Values estimated by a neural network for known or invented materials:

[ML-r²SCAN] tetragonal InPaO4 in #88: electronic permittivity = 5.24
[ML-r2SCAN+rVV10] monolayer InSe/Ag(100) interface: unrelaxed work of separation = 0.60 J/m²